# Neural-network predictions

At the ML-r²SCAN+rVV10 level, the (201) surface of LiGdCa7Zn7Se8O8 in Cm shows a specific surface energy of 0.83 J m-2. At the ML-DFT (r2SCAN) level, Ga₁₇Os₆Sc₆ in Fm3̄m shows a G of 66 GPa. According to ML-r²SCAN+rVV10 with HSE06 band edges, P4/nmm Bi2OS2(001) on Pnma BaCu2Se2(100) has a VBO (Bi₂OS₂ relative to BaCu₂Se₂) of -0.69 eV. At the ML-DFT (r2SCAN) level, Cl₃La₄NS₃ in P6₃mc shows a static ε_r of 16.6. At the ML-r²SCAN+rVV10 level, C₁₀H₉NO₃ in P6₃/m shows a hole effective mass of 7.5 m0. At the ML model of the study of adsorption in HSE06 (starting from r²SCAN's structures) level, the (010) facet of CeCs₃S₆Sc₂ in C2/m shows a S adsorption energy (HSE06) of -0.89 eV. At the ML-r²SCAN+rVV10 level, Ba7Ce21V2MoS48 in Pmmn shows a predicted electronic band gap of 0.17 eV. According to ML-hybrid DFT (HSE06), an As(O) center in AgBaO₉P₃ in P2₁2₁2₁ (remark: further charges may be stable) has an acceptor ionization energy (0/-) of 2.06 eV. At the ML-r²SCAN+rVV10 level, a rhodium(111) contact to ML platinum ditelluride shows an unrelaxed W_sep of 2.02 J m-2. According to ML-r²SCAN+rVV10, C₁₉H₁₅SO₂ in P1̄ has a conduction-band effective mass of 5.7 m0. At the ML-DFT (r2SCAN) level, Ag2Gd4Na4Te9 in C2/m (at 300 K) shows a lattice thermal conductivity without isotope scattering of 0.75 W/(m K). At the ML-DFT (r2SCAN) level, Nb₅RhTa₆ in Immm shows a predicted electronic band gap of 0.00 eV. According to ML-DFT (r2SCAN), SrW on amorphous HfSiO4 (remark: a learned potential made the glass) has a rigid work of separation of 2.32 J m-2. At the ML-DFT (r2SCAN) level, Hf2CuBi3 in R-3m shows a compression modulus of 75 GPa. According to ML-r²SCAN with HSE06's shift, amorphous Fe90Y10 oxynitride with 45% N (remark: a learned potential made the glass; this method failed a lab check) has a predicted Tauc gap of 2.96 eV. At the ML model of a dielectric-dependent hybrid + SOC level, β-Ga₁.₂₅Al₀.₇₅O₃/β-Ga₁.₇₅In₀.₂₅O₃ on a (001) β-Al₀.₅Ga₁.₅O₃ substrate (remark: this method failed a lab check) shows a CBO (β-In₀.₂₅Ga₁.₇₅O₃ relative to β-Al₀.₇₅Ga₁.₂₅O₃) of -0.86 eV. At the ML-r²SCAN+rVV10 level, the (100) facet of AgCaGeISnTe₄ in C2 shows a specific surface energy of 0.30 J m-2. According to ML-r²SCAN+rVV10 with HSE06 band edges, the rhombohedral RbErO₂(0001)/orthorhombic calcium orthostannate (101) heterojunction (remark: 4f levels left out) has a VBO (RbErO₂ relative to Ca₂SnO₄) of 2.35 eV. According to ML-r²SCAN with HSE06 band edges, the interface between Hf₃Rh₅ and diamond(111) (remark: this method failed a lab check) has an electron Schottky barrier of 4.19 eV. At the ML-r²SCAN+rVV10 level, amorphous P₀.₇₈Lu₀.₂₂O₀.₉₁₂N₀.₉₁₂ (remark: a learned potential made the glass) shows a ρ of 4.20 g/cc. At the ML-DFT (r2SCAN) level, Ce₂Pa₂RbRh₃S₁₃ in I4₁/amd shows a hole effective mass of 10.3 m0. At the ML-hybrid DFT (HSE06) level, B₂CaO₁₄Ra₂Sc₄ in Pnma shows an electronic part of the relative permittivity (ε_el) of 3.67. At the ML-DFT (r2SCAN) level, Dy₂Si₆Ti in Cmce shows a compression modulus of 107 GPa. At the ML-r²SCAN+rVV10 with HSE06 band edges level, the α-CdP₂(100)/tetragonal germanium dioxide (100) heterojunction, fit 2 shows a VBO (CdP₂ relative to GeO₂) of 3.32 eV.